Neural-network predictions for known or invented materials

When ferroelectric orthorhombic HfO$_{2}$ (110) covered by monoclinic NiWO$_{4}$ (120) is calculated with ML-r2SCAN+rVV10 with HSE06 band edges, the conduction band discontinuity ΔE$_{c}$ (positive if higher in the film) is -1.75 eV.
We ran ML-r2SCAN+rVV10 with HSE06 band edges on rhombohedral SrNiF$_{6}$ (10$\bar{1}$0) covered by hexagonal MoTe$_{2}$ (0001) and found that its conduction band discontinuity ΔE$_{c}$ (positive if higher in the film) is 0.42 eV.
We ran ML-r2SCAN+rVV10 with HSE06 band edges on Imma MgB7(011) on Fd-3m Ge(100) and found that its conduction band discontinuity ΔE$_{c}$ (positive if higher in the film) is 0.52 eV.
When hexagonal InGaO$_{3}$ (0001) covered by trigonal SrSb$_{2}$O$_{6}$ (11$\bar{2}$0) is calculated with ML-r2SCAN+rVV10 with HSE06 band edges, the conduction band discontinuity ΔE$_{c}$ (positive if higher in the film) is 0.81 eV.
We ran ML-r2SCAN+rVV10 with HSE06 band edges on orthorhombic Sb$_{2}$Se$_{3}$ (100) covered by β-Li$_{3}$Sb (100) and found that its conduction band discontinuity ΔE$_{c}$ (positive if higher in the film) is 0.97 eV.
When rhombohedral LaAlO$_{3}$ (10$\bar{1}$1) covered by cubic Mg$_{2}$Si (111), coincidence cell 4 is calculated with ML-r2SCAN+rVV10 with HSE06 band edges, the conduction band discontinuity ΔE$_{c}$ (positive if higher in the film) is -0.44 eV.
When cubic CaO (100) covered by hexagonal WSe$_{2}$ (0001), coincidence cell 2 is calculated with ML-r2SCAN+rVV10 with HSE06 band edges, the conduction band discontinuity ΔE$_{c}$ (positive if higher in the film) is -3.58 eV.
When P63mc ZnS(0001)A [4H polytype] on P-3m1 SnS2(0001) is calculated with ML-r2SCAN+rVV10 with HSE06 band edges, the conduction band discontinuity ΔE$_{c}$ (positive if higher in the film) is 1.51 eV.
When hexagonal WSe$_{2}$ (0001) covered by orthorhombic BeSiN$_{2}$ (100) is calculated with ML-r2SCAN+rVV10 with HSE06 band edges, the conduction band discontinuity ΔE$_{c}$ (positive if higher in the film) is 3.24 eV.
When Fm-3m KI(100) on Pnma SrCaSn(100) is calculated with ML-r2SCAN+rVV10 with HSE06 band edges, the conduction band discontinuity ΔE$_{c}$ (positive if higher in the film) is 0.04 eV.
When orthorhombic Au$_{2}$O$_{3}$ (010) covered by cubic GaAs (110) is calculated with ML-r2SCAN+rVV10 with HSE06 band edges, the conduction band discontinuity ΔE$_{c}$ (positive if higher in the film) is -0.23 eV.
We ran ML-r2SCAN+rVV10 with HSE06 band edges on spinel ZnCr$_{2}$O$_{4}$ (111) covered by tetragonal AgIn$_{5}$Se$_{8}$ (001) and found that its conduction band discontinuity ΔE$_{c}$ (positive if higher in the film) is -2.49 eV.
We ran ML-r2SCAN+rVV10 with HSE06 band edges on orthorhombic inverse perovskite Sr$_{3}$SiO (010) covered by rhombohedral Bi$_{2}$Te$_{2}$S (0001) and found that its conduction band discontinuity ΔE$_{c}$ (positive if higher in the film) is -1.50 eV.
We ran ML-r2SCAN+rVV10 with HSE06 band edges on hexagonal MoTe$_{2}$ (0001) covered by orthorhombic CaSO$_{4}$ (010) and found that its conduction band discontinuity ΔE$_{c}$ (positive if higher in the film) is 3.66 eV.
When cubic ZnTe (100) covered by rhombohedral CaPdF$_{6}$ (01$\bar{1}$2) is calculated with ML-r2SCAN+rVV10 with HSE06 band edges, the conduction band discontinuity ΔE$_{c}$ (positive if higher in the film) is -1.36 eV.
When monoclinic Cu$_{2}$GeSe$_{3}$ (010) covered by rhombohedral NaN$_{3}$ (01$\bar{1}$2) is calculated with ML-r2SCAN+rVV10 with HSE06 band edges, the conduction band discontinuity ΔE$_{c}$ (positive if higher in the film) is 2.43 eV.